Task: estimate the ML model of a dielectric-dependent hybrid+SOC result for the interface of NaTa$_{x}$Sb$_{1-x}$O$_{3}$ (x = 0.25) with AgNbO$_{3}$, coherently strained to (001)-oriented SrTiO$_{3}$ (remark: this method failed a lab check).
Answer: ΔE$_{v}$ (first layer relative to the second layer) -1.57 eV

Q: What does an ML model of a dielectric-dependent hybrid+SOC give for β-Ga2O3/β-Al1.5Ga0.5O3 on β-Al0.5In0.25Ga1.25O3(010) (remark: this method failed a lab check)?
A: The ΔE$_{v}$ (first layer relative to the second layer) is 0.15 eV.

Task: estimate the ML model of a dielectric-dependent hybrid+SOC result for the interface of AgTaO$_{3}$ with Y$_{x}$Bi$_{1-x}$ScO$_{3}$ (x = 0.5), coherently strained to (001)-oriented SrHfO$_{3}$ (remark: this method failed a lab check).
Answer: ΔE$_{v}$ (first layer relative to the second layer) -0.09 eV

Q: What does an ML model of a dielectric-dependent hybrid+SOC give for LaGa0.5Sc0.5O3/Ba0.5Sr0.5TiO3 on Y0.5Bi0.5Al0.5Lu0.5O3(001) (remark: this method failed a lab check)?
A: The ΔE$_{v}$ (first layer relative to the second layer) is -0.29 eV.

Q: What does an ML model of a dielectric-dependent hybrid+SOC give for the interface of K$_{x}$Ag$_{1-x}$SbO$_{3}$ (x = 0.5) with K$_{0.5}$Na$_{0.5}$Nb$_{0.5}$Sb$_{0.5}$O$_{3}$, coherently strained to (001)-oriented AgTaO$_{3}$ (remark: this method failed a lab check)?
A: The ΔE$_{v}$ (first layer relative to the second layer) is 0.90 eV.

Q: What does an ML model of a dielectric-dependent hybrid+SOC give for the interface of β-(Al$_{x}$Ga$_{1-x}$)$_{2}$O$_{3}$ (x = 0.625) with β-Al$_{1.25}$In$_{0.25}$Ga$_{0.5}$O$_{3}$, coherently strained to ($\bar{2}$01)-oriented β-Al$_{1.5}$In$_{0.5}$O$_{3}$ (remark: this method failed a lab check)?
A: The ΔE$_{v}$ (first layer relative to the second layer) is -0.16 eV.

Q: What does an ML model of a dielectric-dependent hybrid+SOC give for the interface of β-Al$_{0.75}$In$_{0.5}$Ga$_{0.75}$O$_{3}$ with β-Al$_{x}$In$_{1-x}$GaO$_{3}$ (x = 0.75), coherently strained to (001)-oriented β-In$_{2}$O$_{3}$ (remark: this method failed a lab check)?
A: The ΔE$_{v}$ (first layer relative to the second layer) is 0.05 eV.

Task: estimate the ML model of a dielectric-dependent hybrid+SOC result for the interface of PbTiO$_{3}$ with YAl$_{x}$Sc$_{1-x}$O$_{3}$ (x = 0.75), coherently strained to (001)-oriented SrTiO$_{3}$ (remark: this method failed a lab check).
Answer: ΔE$_{v}$ (first layer relative to the second layer) 1.34 eV

Task: estimate the ML model of a dielectric-dependent hybrid+SOC result for the interface of SrTiO$_{3}$ with NaNbO$_{3}$, coherently strained to (001)-oriented SrTiO$_{3}$ (remark: this method failed a lab check).
Answer: ΔE$_{v}$ (first layer relative to the second layer) 0.37 eV

Task: estimate the ML model of a dielectric-dependent hybrid+SOC result for the interface of β-(Al$_{x}$In$_{1-x}$)$_{2}$O$_{3}$ (x = 0.75) with β-Al$_{x}$In$_{1-x}$GaO$_{3}$ (x = 0.5), coherently strained to (010)-oriented β-Al$_{0.5}$Ga$_{1.5}$O$_{3}$ (remark: this method failed a lab check).
Answer: ΔE$_{v}$ (first layer relative to the second layer) -0.46 eV

Task: estimate the ML model of a dielectric-dependent hybrid+SOC result for LaAl0.25In0.75O3/KNbO3 on Ba0.5Pb0.5HfO3(001) (remark: this method failed a lab check).
Answer: ΔE$_{v}$ (first layer relative to the second layer) -0.22 eV

Q: What does an ML model of a dielectric-dependent hybrid+SOC give for the interface of LaIn$_{x}$Y$_{1-x}$O$_{3}$ (x = 0.5) with K$_{0.5}$Na$_{0.5}$Ta$_{0.75}$Nb$_{0.25}$O$_{3}$, coherently strained to (001)-oriented SrTiO$_{3}$ (remark: this method failed a lab check)?
A: The ΔE$_{v}$ (first layer relative to the second layer) is 0.19 eV.